# Approximate values from a learned model for possibly hypothetical materials (not first-principles results)

1. PbTe (110)/TiO2 (110) (P42/mnm) junction: ML-r2SCAN+rVV10 with HSE06 band edges VBO (film − the substrate) 2.90 eV